| formula | functional | remark | ε(0) |
|---|---|---|---|
| amorphous Si56Ti35Ta9 oxide | ML-r2SCAN meta-GGA | a learned potential made the glass | 8 |
| amorphous 82.8HfO2-7.5Ta2O5-9.7MgO (mol%) | ML-r2SCAN meta-GGA | a learned potential made the glass | 19 |
| amorphous Si83Al17 oxynitride with 52% N | ML-r2SCAN meta-GGA | a learned potential made the glass | 7.0 |
| amorphous 51.9TiO2-17Bi2O3-15.6Ta2O5-15.6Nb2O5 (mol%) | ML-r2SCAN meta-GGA | a learned potential made the glass | 27 |